Learned estimates of DFT results for real and hypothetical materials.

When intermetallic NiCoAuAl (F-43m) is calculated with ML-r²SCAN, the estimated electronic band gap is 0.00 eV.
When the (0001) surface of Bi2Te2S (R-3m) is calculated with ML-r2SCAN+D4, the ionisation energy is 5.51 eV.
We ran ML-r²SCAN on H-terminated diamond(110) with a Pb overlayer and found that its interface energy is -0.54 J/m2.
When intermetallic CsLi2Bi (P63/mmc) is calculated with ML-r2SCAN+rVV10, the shear modulus is 9.9 GPa.